Crystal  Space group  System  Method  Remark  Result
K5NpS5  C2/m  -  ML-r2SCAN+rVV10  -  hole mass 10.4 m_e
InGaP (In content 62.5%)/In0.25Al0.5Ga0.25As0.875P0.125 interface, pseudomorphic on GaAs(110)  -  -  ML-HSE06 + SOC  this method failed a lab check  hole barrier from the first layer into the second -0.18 eV
Pca21 ZrO2(210) on P42/nmc ZrO2(100)  -  -  ML-r2SCAN+rVV10 with HSE06 band edges  -  valence offset (film less substrate) 0.16 eV
Ga2SnTe  I-42d  N on Te's site  ML-r2SCAN+rVV10 with HSE06 band edges  further charges may be stable  transition level above valence band (0/-1) 0.01 eV